Surrogate-model predictions for possibly hypothetical materials (not first-principles results):

crystal  space group  functional  result
Al4FeCo2Au2  P6/mmm, hexagonal  ML-r²SCAN  magnetisation 0.001 T
Sr3Cu4Sb2  C2/m, monoclinic  ML-r2SCAN+rVV10  resistivity times mean free path along best axis 20.8 ×10⁻¹⁶ Ω m²
rock-salt strontium polonide  -  ML-r2SCAN with spin–orbit coupling  valence spin splitting 0.00 meV
Mg4Fe3  Immm  ML-r²SCAN  states at the Fermi level 0.470 per eV per atom
Sm6ZnCu15Pd18  P4/mmm, tetragonal  ML-r²SCAN  density 10.2 g/cm³
BaCo3O6  Pmmn, orthorhombic  ML-r²SCAN  magnetisation 0.006 T
Hf4PtGaBr2  P-6m2, hexagonal  ML-r²SCAN  states at Fermi level with spin-orbit coupling 0.471 per eV per atom
NiRuV4  Pmma  ML-r²SCAN  rms Fermi velocity 2.24 ×10⁵ m/s
LaSn3PPd2Rh9  Pmmn, orthorhombic  ML-r²SCAN  interband ε2 (5 eV) 7.61
I4/mmm Ba2ZrO4(001) on I4/mmm KrF2(112)  -  ML-r2SCAN+rVV10 with HSE06 band edges  conduction offset (film less substrate) 2.62 eV
SbTeI  C2/m  ML-r2SCAN+rVV10  estimated least direct gap with spin-orbit coupling 1.03 eV
KCoUSe3  Cmcm, orthorhombic  ML-r²SCAN  distance to the next valence band of its spin 0.043 eV